Estimated by a model fitted to DFT

With ML-predicted r²SCAN+rVV10, we obtain for cubic YPd₃ (110) covered by cubic BaMoO₃ (100) a W_sep of 2.3 J/m2. With ML-predicted r²SCAN+rVV10, we obtain for Pm-3m NdCd(110) on Cmcm VB(010) a W_sep of 3.2 J/m2. Calculations on tetragonal CuGaSe₂ (103) covered by monoclinic Ca₃V₂O₈ (112̄) with ML-predicted r²SCAN+rVV10 yield a W_sep of 0.9 J/m2. With ML-predicted r²SCAN+rVV10, we obtain for tetragonal Bi₂O₂Se (112) covered by orthorhombic HfSi (001) (remark: this method failed a lab check: work of separation) a W_sep of 1.9 J/m2. With ML-predicted r²SCAN+rVV10, we obtain for orthorhombic Ru₂Si (010) covered by cubic Laves phase PrPt₂ (110) a W_sep of 3.7 J/m2. Calculations on tetragonal Hf₅Te₄ (110) covered by rhombohedral Sb (0001) with ML-predicted r²SCAN+rVV10 yield a W_sep of 0.5 J/m2. Calculations on rock-salt KF (100) covered by cubic CaO (100) with ML-predicted r²SCAN+rVV10 yield a W_sep of 0.3 J/m2. With ML-predicted r²SCAN+rVV10, we obtain for cubic YSe (100) covered by cubic LaNi₂ (110) a W_sep of 1.5 J/m2. Calculations on fluorite-type HgF₂ (111) covered by trigonal CaMg₂N₂ (0001) with ML-predicted r²SCAN+rVV10 yield a W_sep of 2.3 J/m2. Calculations on orthorhombic La₄O₄Se₃ (100) covered by orthorhombic ZrPtGe (001) with ML-predicted r²SCAN+rVV10 (remark: this method failed a lab check: work of separation) yield a W_sep of 1.6 J/m2. With ML-predicted r²SCAN+rVV10, we obtain for cubic HfB₁₂ (111) covered by orthorhombic RuB₂ (100) a W_sep of 4.7 J/m2. With ML-predicted r²SCAN+rVV10, we obtain for L10 MnPt (001) covered by β′-NbRu (101) a W_sep of 4.2 J/m2. Calculations on tetragonal CuAlS₂ (110) covered by monoclinic CuAl (101̄) with ML-predicted r²SCAN+rVV10 (remark: this method failed a lab check: work of separation) yield a W_sep of 1 J/m2. With ML-predicted r²SCAN+rVV10, we obtain for cubic Fe (110) covered by cubic LaNi₂ (110) a W_sep of 3.4 J/m2. With ML-predicted r²SCAN+rVV10, we obtain for TiO₂ (101) [I4₁/amd] covered by orthorhombic YSi (010) (remark: this method failed a lab check: work of separation) a W_sep of 1.7 J/m2. Calculations on monoclinic TiS₃ (101̄) covered by tetragonal Pt₃Ge (112) with ML-predicted r²SCAN+rVV10 (remark: this method failed a lab check: work of separation) yield a W_sep of 1.3 J/m2. Calculations on trigonal Te (101̄0) covered by A15 Cr₃Si (100) with ML-predicted r²SCAN+rVV10 (remark: this method failed a lab check: work of separation) yield a W_sep of 2.5 J/m2. With ML-predicted r²SCAN+rVV10, we obtain for rhombohedral Ca₂PI (101̄4) covered by tetragonal Cu₂CdSiTe₄ (001) a W_sep of 0.7 J/m2. Calculations on tetragonal BaTe₂ (101) covered by rock-salt PaN (100) with ML-predicted r²SCAN+rVV10 (remark: this method failed a lab check: work of separation) yield a W_sep of 1.6 J/m2. Calculations on tetragonal ZnF₂ (100) covered by orthorhombic Co₂Si (001) with ML-predicted r²SCAN+rVV10 (remark: this method failed a lab check: work of separation) yield a W_sep of 0.8 J/m2. Calculations on R-3m HgIn(01-12) on I41/amd SrCu2O2(100) with ML-predicted r²SCAN+rVV10 (remark: this method failed a lab check: work of separation) yield a W_sep of 1 J/m2. Calculations on orthorhombic YSi (111) covered by orthorhombic SrNbO₃ (010) with ML-predicted r²SCAN+rVV10 yield a W_sep of 1.8 J/m2. Calculations on tetragonal AcOCl (001) covered by cubic RbH (100) with ML-predicted r²SCAN+rVV10 yield a W_sep of 0.2 J/m2. Calculations on Fm-3m LuS(100) on Ia-3 Lu2O3(100) with ML-predicted r²SCAN+rVV10 (remark: this method failed a lab check: work of separation) yield a W_sep of 1.3 J/m2.